Surrogate-model predictions

* Pnma PtGe(101) on Fm-3m Ir(100): surrogate r2SCAN+rVV10 W_sep 3.91 J/m^2
* Ru2B3(10-12) on a hexagonal Co(10-11) substrate: surrogate r2SCAN+rVV10 W_sep 4.36 J/m^2
* TiRe(100) on a MnO2(100) substrate: surrogate r2SCAN+rVV10 (remark: this method failed a lab check: work of separation) W_sep 4.42 J/m^2
* Mo(100) on a SrS(100) substrate: surrogate r2SCAN+rVV10 (remark: this method failed a lab check: work of separation) W_sep 1.25 J/m^2
* PtIn2(110) on an AlB2(10-11) substrate: surrogate r2SCAN+rVV10 W_sep 1.78 J/m^2
* K3AuO(110) on a Sr2SnS4(010) substrate: surrogate r2SCAN+rVV10 W_sep 1 J/m^2
* LaMg3(100) on an Y3Ge4(001) substrate: surrogate r2SCAN+rVV10 W_sep 2.08 J/m^2
* Fd-3m MgIn2S4(100) on P4/nmm BiOF(001): surrogate r2SCAN+rVV10 W_sep 0.37 J/m^2
* Ag(110) on an AgGaSe2(101) substrate: surrogate r2SCAN+rVV10 (remark: this method failed a lab check: work of separation) W_sep 1.22 J/m^2
* Al(100) on a ZnF2(101) substrate: surrogate r2SCAN+rVV10 (remark: this method failed a lab check: work of separation) W_sep 1.12 J/m^2
* GaSb(110) on a Xe(111) substrate: surrogate r2SCAN+rVV10 W_sep 0.16 J/m^2
* film of La(001) on W2C(111): surrogate r2SCAN+rVV10 (remark: this method has passed no lab check, and failed one on pairs that react) W_sep 3.13 J/m^2
* Fm-3m Cs2TeCl6(100) on C2/m AlNbO4(20-1): surrogate r2SCAN+rVV10 W_sep 0.21 J/m^2
* Pm-3m TaIr3(111) on P63/mmc Cr2AlC(0001): surrogate r2SCAN+rVV10 W_sep 6.37 J/m^2
* Bi12SiO20(100) on a LiH(100) substrate: surrogate r2SCAN+rVV10 W_sep 0.79 J/m^2
* LiO(10-12) on a Te(10-10) substrate: surrogate r2SCAN+rVV10 W_sep 0.55 J/m^2
* Nb2C(100) on a MnTiO3(0001) substrate: surrogate r2SCAN+rVV10 (remark: this method failed a lab check: work of separation) W_sep 2.55 J/m^2
* film of Ni(111) on PtSi(011): surrogate r2SCAN+rVV10 (remark: this method has passed no lab check, and failed one on pairs that react) W_sep 3.57 J/m^2
* SrS(100) on an InOF(011) substrate: surrogate r2SCAN+rVV10 W_sep 0.8 J/m^2
* TlBiTe2(01-12) on a ZnGa2O4(110) substrate: surrogate r2SCAN+rVV10 W_sep 0.76 J/m^2
* PdCu3(100) on a Ba2ZrO4(001) substrate: surrogate r2SCAN+rVV10 (remark: this method failed a lab check: work of separation) W_sep 1.05 J/m^2
* VTc(111) on an Ar(100) substrate: surrogate r2SCAN+rVV10 (remark: this method failed a lab check: work of separation) W_sep 0.21 J/m^2
* HoMg(100) on a Cu(111) substrate: surrogate r2SCAN+rVV10 W_sep 2.88 J/m^2
* ZrB2(0001) on a CuBS2(110) substrate: surrogate r2SCAN+rVV10 (remark: this method failed a lab check: work of separation) W_sep 2.73 J/m^2
* fcc Co(100) on a Ba2HfS4(001) substrate: surrogate r2SCAN+rVV10 (remark: this method failed a lab check: work of separation) W_sep 1.35 J/m^2
* TiSe2(0001) on a TlF3(010) substrate: surrogate r2SCAN+rVV10 (remark: this method failed a lab check: work of separation) W_sep 0.42 J/m^2
* rhombohedral GeTe(11-20) on a GaF3(10-14) substrate: surrogate r2SCAN+rVV10 W_sep 0.54 J/m^2
* InN(10-10) on a CuCl(110) substrate: surrogate r2SCAN+rVV10 W_sep 0.93 J/m^2
* NaBiO3(0001) on a SrMg2Sb2(0001) substrate: surrogate r2SCAN+rVV10 W_sep 1.39 J/m^2
* Fd-3m Pd13Te3(100) on Im-3m Ta(100): surrogate r2SCAN+rVV10 W_sep 5.45 J/m^2
* ZrSi(001) on a ZrGe(001) substrate: surrogate r2SCAN+rVV10 W_sep 2.22 J/m^2
* Fm-3m PrH2(110) on P-62m Pd2Si(10-10): surrogate r2SCAN+rVV10 W_sep 2.31 J/m^2